Estimates, from a fitted model

For each compound: ML-estimated atomic volume [Å³]; ML-estimated coefficient of thermal expansion [10⁻⁶/K]
Y4Se2SN2 21.8 8.3
H3Sn5Cl2O (space group Pnma) 21.7 20.7
AlO12Os2Sr6 13.64 10.8
P0.97Ge0.03 21.5 11.6
KPrC2O6 13.16 21.5
Zn5Nb2Cl2O9 14.47 9.3
Sr8In4O3N5 19.47 14.1
AgSn2P3O12 13.22 4.4
Ba2NaScB4O10 12.65 13.2
KNd2Cl5 28.2 26.0
Ho2TeO2 18.84 13.6
Ca3Al4O9 14.15 5.4
NbSiRu 14.56 7.9
CaMgZr2O6 11.90 9.3
Ho2Te3H2Se2O17 13.14 13.5
K2H2PtC4N4 17.20 32.4